Estimates, from a fitted model

# ML-estimated shear modulus [GPa]; ML-estimated incompressibility [GPa]; ML-estimated formation enthalpy [eV per atom]
DyTl$_{0.94}$Ni$_{0.06}$, 24.7 63 -0.50
H$_{2}$Li$_{12}$Se$_{5}$, 28.1 33.5 -1.18
S$_{4}$Zr$_{5}$, 55 110 -1.58
Al0.64B0.16Co6.32W0.88, 100 218 -0.09
Ag$_{2}$SnV, 27.5 99 0.03
BaFeGe$_{2}$O$_{6}$, 38.6 89 -2.21
Dy0.85Hf0.15, 25.6 45.5 -0.05
Mg2Si0.49Sn0.5Bi0.0097Sb0.0003, 39.7 48.0 -0.25
Mn$_{2.3814}$W$_{0.0486}$Fe$_{0.47}$Ca$_{0.12}$Al$_{1.98}$Si$_{3}$O$_{12}$, 95 177 -2.92
Fe$_{0.94}$Co$_{0.06}$Pt, 87 216 -0.24
Lu$_{0.6}$Ta$_{0.4}$C$_{0.98}$, 140 207 -0.75
Br$_{2}$O$_{2}$Sr$_{3}$, 25.2 50 -2.93
Rh$_{2}$Te$_{4}$Zr, 29.8 62 -0.69
rhombohedral Ca$_{2}$O$_{16}$Ti$_{7}$ (R$\bar{3}$), 82 178 -3.34
CaF$_{3}$Li, 44.1 75 -3.82
AsO, 11.2 15.5 -1.04
Ca$_{2.98}$Mg$_{0.02}$Fe$_{1.96}$Al$_{0.04}$Si$_{3}$O$_{12}$, 89 156 -2.99
Na0.968Ca0.17Al0.83Mg0.032Si2O6, 76 126 -3.16
Fe$_{0.9}$Ni$_{0.1}$, 68 146 -0.01
MnPV, 101 154 -0.75
CFe$_{2}$Ga, 85 182 -0.07
Nb$_{0.285}$Y$_{0.015}$Ti$_{0.69}$Cr$_{2.01}$, 78 193 -0.04
Cd0.6Zn1.4Si0.79Sn0.2Sb0.01, 34.9 67 -0.03
tetragonal CaGa$_{2}$Nd$_{2}$O$_{7}$ (I4/mmm), 81 158 -3.12
FeOs$_{2}$, 206 329 0.05
BeGeS$_{3}$, 22.7 34.0 -0.75
Y$_{1.17}$Tm$_{0.75}$Hf, 29.8 55 -0.08
As$_{8}$Eu$_{5}$Mn$_{6}$Zn, 33.7 49.4 -0.92
rhombohedral Eu$_{2}$S$_{3}$ (R$\bar{3}$c), 32.0 78 -2.18
Ti$_{3}$Si$_{0.4}$Ge$_{0.6}$C$_{2}$, 133 174 -0.90
AuO$_{4}$Sb, 39.8 76 -0.90
Y$_{0.1}$Sc$_{0.9}$, 30.5 55 -0.15